Estimates only: a machine-learned model predicted what each named method would give, and no value below is a calculation or measurement. Some random noise has been added.

ML-predicted HSE06 predicts the binding energy (positive if they attract) (between neutral defects) for Na on Ga's site next to W on Ga's site in zinc-blende GaP (F-43m) to be 0.7 eV.
The entry for Fe on Si's site next to H on O's site in α-quartz SiO2 (P3221) records the ML-predicted HSE06 binding energy (positive if they attract) (between neutral defects) as 2.3 eV.
In the ML-predicted HSE06 description of the phosphorus-on-Mo substitution immediately neighbouring arsenic occupying one Mo site in 1L-MoS2 (remark: all defects neutral), the defect-defect binding energy is 1.05 eV.
The predicted relaxed work of separation for Cu(001) deposited over hydrogen at an areal density of 6.1 nm^-2 on SiO2(101) (α-cristobalite structure) (remark: not checked against measurements), using ML-predicted r2SCAN, is 0.2 J m⁻².
[ML-predicted HSE06] The binding energy of the complex for neutral pair from neutral constituents (positive if bound) for the Li–B complex (Li_i–B_Si) in zinc-blende Si0.5Ge0.5 (#216, ordered alloy) is 1.63 eV.
